Within ML-HSE06 + spin-orbit coupling, an In0.8125Al0.125Ga0.0625As/InAlAs (In fraction 0.5) heterostructure, (001) orientation, at the in-plane lattice constant of InAs (remark: this method failed a lab check) is found to have a band offset CBM(In0.5Al0.5As) − CBM(In0.8125Al0.125Ga0.0625As) of 0.47 eV.
Within ML-HSE06 + spin-orbit coupling, a Hg0.25Mg0.75S0.75Se0.25/ZnSeTe (Te fraction 0.0625) heterostructure, (110) orientation, at the in-plane lattice constant of ZnS0.375Se0.625 (remark: this method failed a lab check) is found to have a band offset CBM(ZnSe0.9375Te0.0625) − CBM(Hg0.25Mg0.75S0.75Se0.25) of 0.43 eV.
an In0.25Al0.1875Ga0.5625P/InAlAs (In fraction 0.4375) heterostructure, (001) orientation, at the in-plane lattice constant of GaAs was studied in ML-HSE06 + spin-orbit coupling (remark: this method failed a lab check), where its band offset CBM(In0.4375Al0.5625As) − CBM(In0.25Al0.1875Ga0.5625P) equals -0.01 eV.
a CdSe/Cd0.25Mg0.75S0.1875Te0.8125 heterostructure, (110) orientation, at the in-plane lattice constant of ZnTe was studied in ML-HSE06 + spin-orbit coupling (remark: this method failed a lab check), where its band offset CBM(Cd0.25Mg0.75S0.1875Te0.8125) − CBM(CdSe) equals 1.26 eV.
In0.0625Al0.875Ga0.0625As/Al0.8125Ga0.1875As0.875P0.125 on GaAs0.25Sb0.75(110) was studied in ML-HSE06 + spin-orbit coupling (remark: this method failed a lab check), where its band offset CBM(Al0.8125Ga0.1875As0.875P0.125) − CBM(In0.0625Al0.875Ga0.0625As) equals -0.08 eV.
a CdSTe (Te fraction 0.625)/CdSeTe (Te fraction 0.9375) heterostructure, (001) orientation, at the in-plane lattice constant of CdTe was studied in ML-HSE06 + spin-orbit coupling (remark: this method failed a lab check), where its band offset CBM(CdSe0.0625Te0.9375) − CBM(CdS0.375Te0.625) equals 0.24 eV.
Within ML-HSE06 + spin-orbit coupling, an AlSb/InAsP (P fraction 0.375) heterostructure, (001) orientation, at the in-plane lattice constant of InP (remark: this method failed a lab check) is found to have a band offset CBM(InAs0.625P0.375) − CBM(AlSb) of -0.87 eV.
a Mg0.125Cd0.1875Zn0.6875O/AlN heterostructure, (0001) orientation, at the in-plane lattice constant of GaN was studied in ML-HSE06 + spin-orbit coupling (remark: this method failed a lab check), where its band offset CBM(AlN) − CBM(Mg0.125Cd0.1875Zn0.6875O) equals 1.72 eV.
Within ML-HSE06 + spin-orbit coupling, an InGaP (In fraction 0.5)/AlGaAs (Al fraction 0.1875) heterostructure, (110) orientation, at the in-plane lattice constant of Al0.5625Ga0.4375As (remark: this method failed a lab check) is found to have a band offset CBM(Al0.1875Ga0.8125As) − CBM(In0.5Ga0.5P) of -0.04 eV.
an In0.125Ga0.875As0.25Sb0.75/GaAsSb (Sb fraction 0.3125) heterostructure, (110) orientation, at the in-plane lattice constant of MgSe0.5625Te0.4375 was studied in ML-HSE06 + spin-orbit coupling (remark: this method failed a lab check), where its band offset CBM(GaAs0.6875Sb0.3125) − CBM(In0.125Ga0.875As0.25Sb0.75) equals -0.37 eV.
an AlGaSb (Al fraction 0.3125)/CdSe heterostructure, (001) orientation, at the in-plane lattice constant of GaSb was studied in ML-HSE06 + spin-orbit coupling (remark: this method failed a lab check), where its band offset CBM(CdSe) − CBM(Al0.3125Ga0.6875Sb) equals -0.96 eV.
a ZnCdSe (Zn fraction 0.5)/In0.5625Ga0.4375As0.8125Sb0.1875 heterostructure, (110) orientation, at the in-plane lattice constant of InP was studied in ML-HSE06 + spin-orbit coupling (remark: this method failed a lab check), where its band offset CBM(In0.5625Ga0.4375As0.8125Sb0.1875) − CBM(Zn0.5Cd0.5Se) equals -0.15 eV.
a Si0.59375Ge0.34375Sn0.0625/Sn0.03125V0.96875 heterostructure, (110) orientation, at the in-plane lattice constant of GaAs was studied in ML-HSE06 + spin-orbit coupling (remark: this method failed a lab check), where its band offset CBM(Sn0.03125V0.96875) − CBM(Si0.59375Ge0.34375Sn0.0625) equals 0.21 eV.
In0.6875Al0.3125As0.375Sb0.625/In0.125Al0.875As0.4375Sb0.5625 on InAs(001) was studied in ML-HSE06 + spin-orbit coupling (remark: this method failed a lab check), where its band offset CBM(In0.125Al0.875As0.4375Sb0.5625) − CBM(In0.6875Al0.3125As0.375Sb0.625) equals 0.46 eV.
an In0.4375Al0.375Ga0.1875As/Cd0.5Mg0.5S0.4375Se0.5625 heterostructure, (001) orientation, at the in-plane lattice constant of InP was studied in ML-HSE06 + spin-orbit coupling (remark: this method failed a lab check), where its band offset CBM(Cd0.5Mg0.5S0.4375Se0.5625) − CBM(In0.4375Al0.375Ga0.1875As) equals 0.05 eV.
Within ML-HSE06 + spin-orbit coupling, an AlGaSb (Al fraction 0.8125)/In0.25Al0.75As0.1875Sb0.8125 heterostructure, (001) orientation, at the in-plane lattice constant of MgTe (remark: this method failed a lab check) is found to have a band offset CBM(In0.25Al0.75As0.1875Sb0.8125) − CBM(Al0.8125Ga0.1875Sb) of -0.04 eV.